Surrogate-model predictions

When a complex of barium on the silicon site and an extra, interstitial nitrogen atom in α-quartz SiO2 is calculated with surrogate HSE06, the binding energy (positive if they attract) (Ba_Si(+1) + N_i(+1) → Ba_Si–N_i(+2)) is 2.14 eV.

When a single C atom replacing O with substitutional N on the O site as its nearest neighbour in β-Ga2O3 is calculated with ML-estimated HSE06, the equilibrium binding energy at the conduction band's bottom is 0.42 eV.

When a substitutional aluminum atom complexed with a vanadium interstitial defect in diamond cubic Si [Fd-3m, No. 227] is calculated with ML-HSE06, the pairing energy for (Al_Si–vanadium_i)^•• formed from Al_Si′ + vanadium_i^•• + h⁺ (isolated defects minus complex) is 1.19 eV.

When the first-neighbour pair formed by Ti substituting for Mo and the Ti_Mo substitutional defect in 2H-MoS2 [P63/mmc] is calculated with ML-HSE06, the binding energy for all-neutral constituents is 0.12 eV.

We ran estimated HSE06 on the Ni interstitial directly beside Be on the Al sublattice in wurtzite AlN and found that its binding energy when E_F lies at the conduction band's bottom is 0.49 eV.

We ran ML-estimated HSE06 on a niobium atom occupying a gallium site next to interstitial beryllium in alpha-GaN and found that its Fermi-level-dependent binding energy at mid-gap is -1.05 eV.

We ran ML-predicted HSE06 on the nearest-neighbour configuration of an interstitial Mn atom and a single S atom replacing C in 4H-SiC and found that its binding energy (positive if they attract) (S_C(+1) + Mn_i(0) → S_C–Mn_i(+1)) is 0.87 eV.

We ran ML-HSE06 on the Cu_Zn-Ni_Zn complex in wurtzite ZnO [P63mc] and found that its pair binding energy at total charge -1 is 0.13 eV.

We ran ML-estimated HSE06 on the nearest-neighbour pair of the Ti_W substitutional defect and a vacancy on the W sublattice in 2H-WSe2 and found that its energy released by the reaction Ti_W(-1) + v_W(0) → Ti_W–v_W(-1) is 0.87 eV.

We ran estimated HSE06 on Be on Si's site next to N on O's site in hafnon, HfSiO4 and found that its binding energy when E_F lies at mid-gap is -0.83 eV.

When interstitial Li paired with an extra, interstitial O atom in monoclinic HfO2 [P21/c] is calculated with surrogate HSE06, the binding energy of the pair in charge state +2 is -0.06 eV.

When a nearest-neighbor pair of a Fe_i interstitial and a N_O substitution in α-SnO [P4/nmm] is calculated with ML-estimated HSE06, the pair binding energy for a Fermi level at the valence band's top is 0.94 eV.

When Hf occupying one B site adjacent to a single Cl interstitial in hexagonal BN is calculated with surrogate HSE06, the energy lowering upon pairing, Hf_B(+1) + Cl_i(+1) → Hf_B–Cl_i(+2) is -0.25 eV.

When As on O's site next to Li on Zn's site in InGaZnO4 [P2/m] (an ordered alloy) is calculated with estimated HSE06, the binding energy for E_F pinned at the valence band's top is 2.61 eV.

We ran ML-HSE06 on La replacing an Al atom next to a Mo atom occupying an Al site in α-Al2O3 [R-3c] and found that its binding energy for La_Al(0) + Mo_Al(+2) → La_Al–Mo_Al(+2) is 0.34 eV.

When a nearest-neighbor pair of a V_As vacancy and a silver atom occupying a boron site in cubic BAs [F-43m] is calculated with ML-HSE06, the association energy for Ag_B(-1) + v_As(-1) → Ag_B–v_As(-2) is 3.05 eV.

We ran ML-estimated HSE06 on a nearest-neighbor pair of interstitial potassium and a sulfur atom occupying a carbon site in C [Fd-3m] and found that its binding energy (positive if they attract) (S_C(-1) + K_i(+1) → S_C–K_i(0)) is 2.46 eV.

We ran ML-HSE06 on substitutional gallium on the zirconium sublattice paired with a W_Zr substitution in monoclinic ZrO2 [P21/c] and found that its binding energy of the pair in charge state -3 is 0.01 eV.

When the Ag_Ti-Ga_Ti pair in rutile TiO2 is calculated with ML-predicted HSE06, the binding energy of the -1 complex is 0.29 eV.

We ran ML-HSE06 on the nearest-neighbour configuration of substitutional Mo on the W site and the S_W substitutional defect in bulk 2H-WS2 and found that its association energy for Mo_W(0) + S_W(0) → Mo_W–S_W(0) is 0.01 eV.

We ran ML-HSE06 on a complex of Ag in place of one La atom and substitutional Cl on the O sublattice in rhombohedral LaAlO3 [R-3c] and found that its pair binding energy (Ag_La(-1) + Cl_O(+1) → Ag_La–Cl_O(0)) is 1.07 eV.

When a complex of Sn replacing a Ge atom and a N atom at an interstitial site in rutile GeO2 is calculated with estimated HSE06, the reaction energy gain for Sn_Ge(0) + N_i(+2) → Sn_Ge–N_i(+2) is 0.01 eV.

When Li on Zr's site next to Mg on Zr's site in Hf0.5Zr0.5O2 in hafnia's polar orthorhombic form, with Hf and Zr in alternate (001) planes is calculated with surrogate HSE06, the binding energy at E_F = the host's own trapped hole's level is 1.21 eV.

When C replacing an O atom next to a H interstitial in bixbyite Y2O3 is calculated with ML-HSE06, the binding energy at E_F = mid-gap is 1.6 eV.

When the La_Si substitutional defect and I occupying one O site side by side in Si2N2O [Cmc21] is calculated with estimated HSE06, the neutral complex dissociation energy is 5.32 eV.

When K on Ca's site next to interstitial H in fluorite CaF2 is calculated with estimated HSE06, the binding energy when E_F lies at the conduction band's bottom is -0.33 eV.

We ran ML-estimated HSE06 on a complex of B substituting for Si and interstitial Co in zinc-blende SiGe [F-43m] (an ordered alloy) and found that its equilibrium binding energy at mid-gap is 0.5 eV.

We ran surrogate HSE06 on a complex of the Ca-on-Si substitution and O at a site normally held by N at nearest-neighbour separation in β-Si3N4 [P63/m] and found that its binding energy (positive if they attract) (Ca_Si(-1) + O_N(+1) → Ca_Si–O_N(0)) is 2.2 eV.

We ran ML-HSE06 on the Bi_Ge-K_i pair in diamond-cubic Ge [Fd-3m] and found that its Fermi-level-dependent binding energy at mid-gap is -0.24 eV.